Machine-learning estimates, not calculations

| compound | space group | case | method | remark | result |
|---|---|---|---|---|---|
| rhombohedral LaAlO3 | R-3c | As on Al's site next to P on La's site | surrogate HSE | shallow levels aren't counted | (2+/0) defect level below the bottom of the conduction band 2.06 eV |
| monoclinic hafnium oxide | P2_1/c | Cu–Na complex (Cu_i–Na_Hf) | ML-estimated HSE | shallow levels aren't counted | donor ionization energy (+/0) 4.93 eV |
| silicon-I | - | N–Mo complex (NSi–MoSi) | ML-estimated HSE | shallow levels aren't counted | donor ionization energy (+/0) 0.11 eV |
| 4H-SiC | P63mc | Ga on C's site next to vanadium (V, which isn't a vacancy) on C's site | estimated HSE | shallow levels aren't counted | (-/2-) defect level below the bottom of the conduction band 0.01 eV |